These calculated values have been blurred a little, so none is exact

| compound | case | theory | Fermi-level-dependent binding energy at the valence band's top [eV] |
|---|---|---|---|
| Si-I | Au on Si's site next to interstitial O | approximate HSE06 | 0.37 |